Estimates only: a machine-learned model predicted what each named method would give, and no value below is a calculation or measurement. Some random noise has been added.

In this work, the interface segregation energy for an extra Ni atom between lattice sites at the SiGe(001) face beneath a layer of ScSi (CrB type) (remark: an idealized interface) at the ML-r2SCAN level is about -1.8 eV.
The table lists the ML-r2SCAN relaxed adhesion energy (work per area to split the interface, minimized over which surface keeps the impurity) for Al(111)/β-silicon nitride-type Si3N4(10-10) with an amount of Zr equivalent to 0.43 ML between film and substrate (remark: not checked against measurements) as 3.10 J/m².
The value we adopt for the ML-r2SCAN best-site segregation energy (interface minus semiconductor interior) of a single Sn atom replacing Si at the TaC/Si(110) interface (remark: an idealized interface) is -0.4 eV.
In ML-HSE06, the defect-pair binding energy (all species neutral, positive for attraction) associated with S substituting for Ge immediately neighbouring La on the Ge sublattice in SiGe is 2.0 eV.
According to ML-r2SCAN, the separation energy per unit area (after relaxation, impurity kept on the side that minimizes the energy) for Sn(100) bonded to MoO2(-101) (tugarinovite structure) with 9.2e14 P atoms per square centimetre in between (remark: not checked against measurements) equals 0.47 J/m².
With exchange and correlation described by ML-HSE06, the association energy (energy released on pairing, with all species neutral) for a single P atom replacing S and an interstitial Cr atom in adjacent positions in the bulk 2H-WS2 lattice is 2.4 eV.
Property: binding energy (cost of moving the two defects far apart, all species neutral); system: the Ga_Si substitutional defect in the first coordination shell of interstitial Cu in SiGe (F-43m); ML-HSE06 value: 1.4 eV.
The predicted bulk-to-interface segregation energy for Ga on the Si sublattice sitting between the Nb2Se film and the Si(001) surface (remark: an idealized interface), using ML-r2SCAN, is about -1.0 eV.
Note that the ML-r2SCAN+rVV10 relaxed work of separation (impurity left on the energetically preferred surface) for an overlayer of TiN(001) on Zr-ended ZrB2(0001) (aluminium diboride structure) with S at 0.18 monolayer coverage at the buried interface (remark: this method has passed no lab check, and failed one on pairs that react) is 0.84 J/m².
Within ML-r2SCAN, the segregation energy (negative when the best interface site is more stable than a site inside the semiconductor) for a single C interstitial at an interface site in the SrSi/SiGe(110) stack (remark: an idealized interface) comes to -2.1 eV.
Q: What is the ML-HSE06 pair binding energy (energy of the isolated neutral defects minus that of the neutral pair) for a defect pair in α-Al2O3 with the C_O substitutional defect next to an interstitial Na atom? A: about 4.6 eV.
Here the work of separation (relaxed separated slabs minus the joined interface, per unit area, with the impurity on its preferred side) for a layer of Rh(001) on a substrate of corundum-type Ga2O3(11-20) with 1.00 ML of O sandwiched between them (remark: this method failed a lab check: a work of adhesion's change between two substrates) is given by ML-r2SCAN+rVV10 as about 0.4 J/m².
What does ML-r2SCAN give for the segregation energy (best interface site versus semiconductor bulk, negative values favour pile-up) of an extra S atom between lattice sites at the junction of TiAl2 and Si(001) (remark: an idealized interface)? -2.6 eV.
In the case of Sc(0001) in contact with B-ended ZrB2(0001) (aluminium diboride structure) across an interface containing 0.43 ML of F (remark: not checked against measurements), the work of separation (relaxed separated slabs minus the joined interface, per unit area, with the impurity on its preferred side) from ML-r2SCAN is 6.1 J/m².
Using ML-HSE06, we find that the neutral complex binding energy for La substituting for B and an interstitial H atom on neighbouring sites in bulk hexagonal BN is 2.7 eV.
Estimated vacancy-dopant cluster binding energy (amount by which the neutral cluster lies below all its isolated neutral parts) for a vacancy whose nearest neighbours include one Se and three N in silicon (ML-HSE06): 10.7 eV.
